Cmcm HfGe$_2$(010) on P$\bar{4}$m2 AlInAs$_2$(100) [zincblende (110)] by ML-r2SCAN+rVV10 (remark: this method failed a lab check) => work of separation per unit area 1.6 J m-2